# Values estimated by a neural network for materials that may not exist

With ML-r2SCAN with HSE06 band edges, we obtain for O replacing S (O_{S}) in SiS2 (space group I-42d) (defect formation energy minimized over growth conditions) (remark: further charges may be stable) a formation energy with Fermi level at valence band top (charge 0) of 0.59 eV.
With ML-r2SCAN+rVV10 with HSE06 band edges, we obtain for O replacing Sb (O_{Sb}) in ordered AlSb0.25As0.75 (space group P-43m) (defect formation energy minimized over growth conditions) (remark: further charges may be stable) a formation energy with Fermi level at valence band top (charge 0) of 2.89 eV.
With ML-r2SCAN with HSE06 band edges, we obtain for Mg replacing Cu (Mg_{Cu}) in CuBSeS (space group Cc) (defect formation energy minimized over growth conditions) (remark: further charges may be stable) a formation energy with Fermi level at valence band top (charge 0) of 2.91 eV.
With ML-r2SCAN with HSE06 band edges, we obtain for Bi on O's site in Ba3W2O9 (space group R-3c) (in the growth that favours it most) (remark: further charges may be stable) a formation energy with Fermi level at valence band top (charge 0) of 3.52 eV.
Calculations on an erbium atom occupying an indium lattice site in orthorhombic InAgS2 (growth conditions giving the lowest defect formation energy) with ML-r2SCAN with HSE06 band edges (remark: further charges may be stable) yield a formation energy with Fermi level at valence band top (charge 0) of 0.81 eV.
With ML-r2SCAN with HSE06 band edges, we obtain for P replacing Ge (P_{Ge}) in GeO2 (space group P3121) (defect formation energy minimized over growth conditions) (remark: further charges may be stable) a formation energy with Fermi level at valence band top (charge 0) of 1.45 eV.
Calculations on Co replacing Mo (Co_{Mo}) in MoSeS (space group P-6m2) (defect formation energy minimized over growth conditions) with ML-r2SCAN+rVV10 with HSE06 band edges (remark: further charges may be stable) yield a formation energy with Fermi level at valence band top (charge 0) of 2.41 eV.
With ML-r2SCAN+rVV10 with HSE06 band edges, we obtain for a missing Te atom (v_{Te}) in Ga6SnTe10 (space group C2) (defect formation energy minimized over growth conditions) (remark: further charges may be stable) a formation energy with Fermi level at valence band top (charge 0) of 1.62 eV.